A fitted model's guesses for possibly hypothetical materials

When CdBeS2 in Pna21 is calculated with ML-DFT (r2SCAN), the density of states effective mass of holes is 1.72 m0.